Machine-learning estimates, not calculations

| formula | method | work of separation W_sep [J m⁻²] |
|---|---|---|
| orthorhombic BaMgF4 (010)/cubic SrS (100) | ML-estimated r2SCAN+rVV10 | 0.78 |
| cubic LaCd (110)/L12 ThRh3 (110) | ML-estimated r2SCAN+rVV10 | 4.07 |